Within ML-r2SCAN+U, NaAg2FeV2O8 (P1) is found to have an effective mass of a hole (m*h) of 7.4 m₀.

Within ML-r2SCAN+rVV10, Zr3SeSbBr3Cl3 (P3m1) is found to have an effective mass of a hole (m*h) of 3.3 m₀.

Within ML-r2SCAN+rVV10, Li2SeBr6 (Ama2) is found to have an effective mass of a hole (m*h) of 2.06 m₀.

K2H2P2Se7·6H2O (C2/c) was studied in ML-r2SCAN+rVV10, where its effective mass of a hole (m*h) equals 5.4 m₀.

Within ML-r2SCAN+rVV10, ZnPbI4 (C2/m) is found to have an effective mass of a hole (m*h) of 0.98 m₀.

Gd2ThB2O8 (P-6m2) was studied in ML-r2SCAN, where its effective mass of a hole (m*h) equals 2.19 m₀.

PaVO5 (Pnma) was studied in ML-r2SCAN, where its effective mass of a hole (m*h) equals 2.30 m₀.

Within ML-r2SCAN+rVV10, Mg2(BO3)(OH) (Pm) is found to have an effective mass of a hole (m*h) of 3.7 m₀.

Within ML-r2SCAN, AuTeOSe (P21) is found to have an effective mass of a hole (m*h) of 1.42 m₀.

In3Li2UBr9 (P-3m1) was studied in ML-r2SCAN+U, where its effective mass of a hole (m*h) equals 3.22 m₀.

Within ML-r2SCAN+rVV10, C16H12BrFO2S (P-1) is found to have an effective mass of a hole (m*h) of 9.3 m₀.

Within ML-r2SCAN, RuSbLa (P21/c) is found to have an effective mass of a hole (m*h) of 0.77 m₀.

Ba2MnB6Te6S6 (P21/c) was studied in ML-r2SCAN+rVV10, where its effective mass of a hole (m*h) equals 2.51 m₀.

Within ML-r2SCAN+rVV10, GdAgTe2 (P-421m) is found to have an effective mass of a hole (m*h) of 0.47 m₀.

Within ML-r2SCAN+U+rVV10, Cs3Rb2Li5U5Cl30 (P21/c) is found to have an effective mass of a hole (m*h) of 24.0 m₀.

sodium tetrafluoroberyllate (Ama2) was studied in ML-r2SCAN, where its effective mass of a hole (m*h) equals 9.4 m₀.

Within ML-r2SCAN+rVV10, (H3O)(HF)3F (P-1) is found to have an effective mass of a hole (m*h) of 16.6 m₀.

ScCoO3 (P-1) was studied in ML-r2SCAN+U, where its effective mass of a hole (m*h) equals 4.3 m₀.

Within ML-r2SCAN+rVV10, C6H6BIO2 (P-1) is found to have an effective mass of a hole (m*h) of 4.0 m₀.

Within ML-r2SCAN, Dy3GaS6 (R3c) is found to have an effective mass of a hole (m*h) of 1.02 m₀.

Within ML-r2SCAN+U, Sc6Cu4Ni5Sb5O30 (P-1) is found to have an effective mass of a hole (m*h) of 10.0 m₀.

Within ML-r2SCAN, CdBeS2 (Cm) is found to have an effective mass of a hole (m*h) of 0.79 m₀.

Cs3AgI2 (P-3m1) was studied in ML-r2SCAN, without spin-orbit coupling, averaged at 300 K, over all directions, where its avg. mh* equals 3.5 m₀.

Mg3O2S (C2/m) was studied in ML-r2SCAN+rVV10, where its effective mass of a hole (m*h) equals 1.40 m₀.

Sr3GeS (Pnma) was studied in ML-r2SCAN+rVV10, where its effective mass of a hole (m*h) equals 0.63 m₀.

Within ML-r2SCAN, KBi2VO6 (C2/m) is found to have an effective mass of a hole (m*h) of 2.90 m₀.

Within ML-r2SCAN, Y2PbTeO6 (Pnn2) is found to have an effective mass of a hole (m*h) of 2.45 m₀.

Within ML-r2SCAN+rVV10, LaCrBr4 (C2/m) is found to have an effective mass of a hole (m*h) of 4.4 m₀.

KSb(NO3)F3 (Pbca) was studied in ML-r2SCAN, where its effective mass of a hole (m*h) equals 6.0 m₀.

W3TeS5 (Cm) was studied in ML-r2SCAN+rVV10, where its effective mass of a hole (m*h) equals 0.74 m₀.

Within ML-r2SCAN, In3Fe2F9 (R-3c) is found to have an effective mass of a hole (m*h) of 9.2 m₀.

C6H4INS3 (P21/c) was studied in ML-r2SCAN+rVV10, where its effective mass of a hole (m*h) equals 4.8 m₀.